Machine-learned estimates follow: all values approximate what the named method would give, and none is a calculation or measurement. Some random noise has been added.

Entry for an interstitial fluorine atom at the junction of WGe$_2$ and Ge(111) (remark: an idealized interface): estimated r2SCAN meta-GGA segregation energy (energy change on moving the dopant from inside the semiconductor to its most stable interface site) = about 0.1 eV.
The predicted segregation energy (energy change on moving the dopant from inside the semiconductor to its most stable interface site) for aluminum on the Si sublattice placed at the Sb (arsenic type)-on-Si(110) interface (remark: an idealized interface), using estimated r2SCAN meta-GGA, is -0.62 eV.
With exchange and correlation described by estimated r2SCAN meta-GGA, the best-site segregation energy for interstitial niobium at the interface that Si(111) forms with Y (remark: an idealized interface) is -1.5 eV.
Property: relaxed work of separation; system: V-terminated aluminium diboride-structured VB$_2$(0001) covered first with 0.55 ML of aluminum and then with Au(001) (remark: not checked against measurements); estimated r2SCAN meta-GGA value: 3.5 J m⁻².
The value we adopt for the estimated r2SCAN meta-GGA solute segregation energy (energy with the dopant at its preferred interface site less that with it in the semiconductor) of an extra sulfur atom between lattice sites in the interfacial region of NbN (rock salt)/Si(001) (remark: an idealized interface) is -2.09 eV.
Density functional theory with estimated r2SCAN meta-GGA puts the bulk-to-interface transfer energy (dopant energy at the best interface site minus that in the semiconductor) for platinum at an interstitial site at the interface between Ir and Si(111) (remark: an idealized interface) at -2.7 eV.
The relaxed work of adhesion obtained with estimated r2SCAN+rVV10 for an overlayer of Ti(0001) on Sr-terminated orthorhombic perovskite-structured SrHfO$_3$(010) with 8.5 atoms of boron per square nanometre at the buried interface (remark: this method failed a lab check: a work of adhesion's change between two substrates) is 1.54 J m⁻².
Checked the estimated r2SCAN meta-GGA segregation energy per dopant atom for an interface between amorphous ZrO$_{1.71}$N$_{0.19}$ and SiGe$_3$(001) containing a single boron interstitial (remark: an idealized interface; a learned potential made the glass) and got -4.0 eV.
Note that the estimated HSE06 hybrid DFT binding energy of the complex for neutral pair from neutral constituents (energy released on pairing) for V_Cd–Cr_Cd in cubic CdTe is 1.51 eV.
The estimated HSE06 hybrid DFT result for the binding energy Eb (energy cost of separating the pair) for neutral pair from neutral constituents of F on O's site next to interstitial Nb in Si2N2O (Cmc21) is 1.1 eV.
Q: What is the estimated r2SCAN+rVV10 relaxed adhesion energy (work per area to split the interface, minimized over which surface keeps the impurity) for an overlayer of Cr(110) on fluorite-structured CaF$_2$(111) with 9.8e14 atoms/cm² of hydrogen at the buried interface (remark: this method failed a lab check: a work of adhesion's change between two substrates)? A: about 0.3 J m⁻².
Going by estimated HSE06 hybrid DFT, the E_bind (positive means attraction) for neutral defects for the Mn interstitial neighboring an Au-on-Ge substitution in zinc-blende SiGe (chemically ordered alloy) should be about 1.9 eV.
Density functional theory with estimated HSE06 hybrid DFT puts the binding energy (positive if they attract) (between neutral defects) for the Cr_Ge-B_Ge complex in zinc blende Si₀.₅Ge₀.₅ (ordered arrangement of the alloy atoms) at about 0.2 eV.
Density functional theory with estimated r2SCAN meta-GGA puts the segregation energy (dopant energy at the best interface site minus that inside the semiconductor) for the Cl_i defect placed at the Pt-on-Si(001) interface (remark: an idealized interface) at -3.4 eV.
Within estimated HSE06 hybrid DFT, the pairing energy (> 0 is attractive) for neutral defects for the Ni interstitial paired with the Pt interstitial in zinc-blende SiGe (F-43m, long-range-ordered alloy) comes to 1.2 eV.
Method: estimated r2SCAN meta-GGA; property: segregation energy (best interface site versus semiconductor bulk, negative values favour pile-up); structure: an interstitial niobium atom where Cr$_3$Si meets SiGe(110) (remark: an idealized interface); value: -2.7 eV.
For a defect pair of vanadium in an interstitial position and Mn in an interstitial position in molybdenite (molybdenum(IV) sulfide) (P6₃/mmc), the estimated HSE06 hybrid DFT binding energy (positive if they attract) (between neutral defects) is 1.6 eV.
